According to ML-r²SCAN shifted to the HSE06 gap, AcLa3Cu4Bi4H4 (P3m1) has a direct absorption onset at α = 10 μm⁻¹ of 1.51 eV. At the ML-r²SCAN+rVV10 shifted to the HSE06 gap level, Ba7Na7Mg7Te11Mo2Ru (No. 143) shows a direct absorption onset at α = 10 μm⁻¹ of 2.20 eV. At the ML-r²SCAN+U shifted to the HSE06 gap level, SrCaCo2F8 (No. 10) shows a direct absorption onset at α = 10 μm⁻¹ of 7.50 eV. At the ML-r²SCAN+rVV10 shifted to the HSE06 gap level, RbIBrCl (R3m) shows a direct absorption onset at α = 10 μm⁻¹ of 3.86 eV. At the ML-r²SCAN+U shifted to the HSE06 gap level, Fr2RbCoF6 (No. 71) shows a direct absorption onset at α = 10 μm⁻¹ of 5.52 eV. At the ML-r²SCAN shifted to the HSE06 gap level, Tl2CdSiTeS3 (No. 8) shows a direct absorption onset at α = 10 μm⁻¹ of 2.85 eV. At the ML-r²SCAN+rVV10 shifted to the HSE06 gap level, NdRhBr6 (No. 11) shows a direct absorption onset at α = 10 μm⁻¹ of 3.03 eV. According to ML-r²SCAN shifted to the HSE06 gap, BaRaCa4Hf4O14 (No. 15) has a direct absorption onset at α = 10 μm⁻¹ of 6.29 eV. According to ML-r²SCAN shifted to the HSE06 gap, Cs2TlTiOF5 (No. 107) has a direct absorption onset at α = 10 μm⁻¹ of 5.65 eV. At the ML-r²SCAN shifted to the HSE06 gap level, GeC4N6 (Pnma) shows a direct absorption onset at α = 10 μm⁻¹ of 5.72 eV. At the ML-r²SCAN+rVV10 shifted to the HSE06 gap level, CsGdMgBr6 (No. 33) shows a direct absorption onset at α = 10 μm⁻¹ of 6.01 eV. According to ML-r²SCAN+rVV10 shifted to the HSE06 gap, Cs6Bi4SeS6O26 (No. 1) has a direct absorption onset at α = 10 μm⁻¹ of 5.29 eV. According to ML-r²SCAN+rVV10 shifted to the HSE06 gap, Ca3Hg3B6Sb2S18 (No. 31) has a direct absorption onset at α = 10 μm⁻¹ of 3.25 eV. At the ML-r²SCAN+rVV10 shifted to the HSE06 gap level, C4H12BrN (No. 1) shows a direct absorption onset at α = 10 μm⁻¹ of 6.88 eV. According to ML-r²SCAN shifted to the HSE06 gap, Cd2GeSiAs4 (No. 82) has a direct absorption onset at α = 10 μm⁻¹ of 2.11 eV. According to ML-r²SCAN+U shifted to the HSE06 gap, PrCrO3 (No. 62) has a direct absorption onset at α = 10 μm⁻¹ of 5.19 eV.